The following values are all machine-learning estimates of the named functional's results, rather than calculations or measurements. Some random noise has been added.

The predicted interfacial work of separation (both surfaces relaxed, impurity retained by the one that binds it more strongly) for the Ag(001)/Ta2B(101) boundary decorated with a sheet density of 1.1e15 nitrogen atoms per cm² (remark: not checked against measurements), using surrogate DFT-r2SCAN, is about 0.9 J/m^2.
As for Sr(111) in contact with Al-ended V2AlC(0001) across an interface containing 5.2 atoms of carbon per square nanometre (remark: this method has passed no lab check, and failed one on pairs that react), the relaxed separation work with surrogate r²SCAN+rVV10 comes out at about 1.61 J/m^2.
Within the surrogate DFT-r2SCAN approximation, the relaxed adhesion energy (work per area to split the interface, minimized over which surface keeps the impurity) for a film of Cu(111) on Ta-ended Ta2N(0001) with a sheet density of 1.1e15 fluorine atoms per cm² at the interface (remark: not checked against measurements) takes the value 0.0 J/m^2.
Surrogate r²SCAN+rVV10 | Cu(001) deposited over boron at an areal density of 6.8 nm^-2 on ZrO2-ended BaZrO3(001) (remark: this method failed a lab check: a work of adhesion's change between two substrates) | relaxed adhesion energy (work per area to split the interface, minimized over which surface keeps the impurity) | 1.8 J/m^2
The predicted interfacial work of separation for Au(111) on KCl(001) with boron at a dose of 1.4e15 cm^-2 where the two meet (remark: this method failed a lab check: a work of adhesion's change between two substrates), using surrogate r²SCAN+rVV10, is 0.3 J/m^2.
The short answer is that the surrogate DFT-r2SCAN impurity-modified work of separation for an interface holding 0.42 ML of magnesium between Re(0001) and MgWO4(-111) (remark: not checked against measurements) is about 1.14 J/m^2.
Within the surrogate r²SCAN+rVV10 approximation, the work of separation after relaxation for the In(101)/C-ended W2C(110) junction incorporating 2.5e14 oxygen atoms per square centimetre (remark: this method has passed no lab check, and failed one on pairs that react) takes the value 1.52 J/m^2.
The surrogate DFT-r2SCAN data give the relaxed adhesion energy (work per area to split the interface, minimized over which surface keeps the impurity) for the interface between Au(111) and Co-ended CoSi(111) containing manganese impurities at 1.0e15 cm⁻² (remark: not checked against measurements) as 2.6 J/m^2.
Note that the surrogate r²SCAN+rVV10 relaxed work of separation for a layer of Ni(001) on a substrate of Mg-ended KMgF3(001) with 8.9 chlorine atoms per square nanometre sandwiched between them (remark: this method failed a lab check: a work of adhesion's change between two substrates) is 0.38 J/m^2.
We consider Rh(111) on IrO2(101) with a sheet density of 6.1e14 chlorine atoms per cm² between them (remark: this method has passed no lab check, and failed one on pairs that react), for which the surrogate r²SCAN+rVV10 relaxed work of separation (impurity left on the energetically preferred surface) is 0.8 J/m^2.
Going by surrogate DFT-r2SCAN, the work of separation (relaxed, with the impurity staying on whichever surface gives the lower energy) for a film of NiAl(110) on Ta2C(01-11) with 4.3 atoms of chromium per square nanometre at the interface (remark: not checked against measurements) should be 2.8 J/m^2.
We consider a layer of Cu(001) on a substrate of Ta3N5(110) with 13.3 atoms of aluminum per square nanometre sandwiched between them (remark: not checked against measurements), for which the surrogate DFT-r2SCAN relaxed work of separation is 1.02 J/m^2.
